Estimates, from a fitted model

For each compound: ML-estimated volume per atom [Å³]; ML-estimated bulk modulus [GPa]; ML-estimated Debye temperature [K]; ML-estimated highest Γ-point phonon frequency [cm⁻¹]
intermetallic Gd$_{3}$NiPd$_{5}$ 18.1 116 232 220
MnNiAs 13.8 99 295 280
Ag$_{3}$KAs$_{3}$O$_{10}$F$_{4}$ 14.9 31.3 238 930
B$_{2}$AgAu 12.4 134 268 960
Sc$_{2}$SeO$_{2}$ 14.4 128 484 520
BeAlGeO$_{5}$H 9.1 137 712 1800
In$_{2}$Ti$_{4}$Sb$_{2}$H$_{16}$Se$_{7}$N$_{2}$ 16.2 20.6 211 2100
strontium barium aluminum selenide Sr$_{0.6}$Ba$_{0.4}$Al$_{4}$Se$_{8}$ 26 34.9 238 420